The ML-estimated Debye temperature of CoEuF$_{6}$ (space group P-1) lies near 290 kelvin.
The ML-estimated forbidden gap of NbCu$_{3}$Se$_{0.16}$S$_{3.84}$ lies near 2.03 electronvolts.
The ML-estimated thermal conductivity of CsBSO$_{4}$F$_{2}$ (Pna2$_{1}$) lies near 2.24 W m⁻¹ K⁻¹.
The ML-estimated in-plane lattice constant of Ba$_{5}$Ge$_{3}$F (I4/mcm) lies near 10.1 ångströms.
The ML-estimated volume per atom of LiSi$_{2}$SnO$_{7}$ lies near 11.77 Å³/atom.
The ML-estimated static dielectric constant of Na$_{2}$Cs$_{2}$GeO$_{4}$ (P-1) lies near 8.
The ML-estimated melting point T_m of PF$_{3}$ lies near 180 K.
The ML-estimated bulk modulus of Bi$_{4}$BaSb$_{2}$O$_{12}$ lies near 147 GPa.
The ML-estimated ionization energy IE of As$_{10}$Se$_{3}$ lies near 3.9 electronvolts.
The ML-estimated volume per atom of V0.8Ge2Mo0.2S lies near 16.32 Å³/atom.
The ML-estimated high-frequency dielectric constant of ICl0.8Br0.2 (P21/c) lies near 5.9.
The ML-estimated in-plane lattice constant of Co2Bi2Te2S3 (P-3m1) lies near 3.02 ångströms.